Estimates for ideal, clean interfaces

* tetragonal HfO2 (100) grown on rhombohedral Sb2Te2Se (0001): ML-predicted r²SCAN+rVV10 work of separation W_sep 0.48 J/m2
* cubic Fe (110) grown on cubic FeRh (110): ML-predicted r²SCAN+rVV10 work of separation W_sep 4.75 J/m2
* antifluorite Ir2P (100) grown on monoclinic HfTe3 (001): ML-predicted r²SCAN+rVV10 work of separation W_sep 2.11 J/m2
* hexagonal Pm (0001) grown on Heusler Co2MnSn (111): ML-predicted r²SCAN+rVV10 work of separation W_sep 3.7 J/m2
* hexagonal NbB2 (0001) grown on tetragonal NbAs (101): ML-predicted r²SCAN+rVV10 work of separation W_sep 4.25 J/m2
* B2 TiRe (100) grown on rhombohedral BaGeF6 (11-20): ML-predicted r²SCAN+rVV10 (remark: this method failed a lab check: work of separation) work of separation W_sep 0.85 J/m2
* bcc Li (110) grown on cubic TmMg (110): ML-predicted r²SCAN+rVV10 work of separation W_sep 1.44 J/m2
* cubic SrTiO3 (110) grown on tetragonal Ga2AsP (112) [zincblende (110)]: ML-predicted r²SCAN+rVV10 work of separation W_sep 1.24 J/m2
* cubic MgPd (110) grown on bcc Ra (100): ML-predicted r²SCAN+rVV10 work of separation W_sep 1.23 J/m2
* tetragonal CoPt (101) grown on bcc W (111): ML-predicted r²SCAN+rVV10 work of separation W_sep 4.73 J/m2
* spinel-structured MgAl2O4 (001)–Mg (0001) interface: ML-predicted r²SCAN+rVV10 (remark: this method failed a lab check: a work of adhesion's change between two substrates) work of separation W_sep 0.35 J/m2
* Pnnm Pd2B(010) on P42/mnm Bi2MgO6(100): ML-predicted r²SCAN+rVV10 (remark: this method failed a lab check: work of separation) work of separation W_sep 4.47 J/m2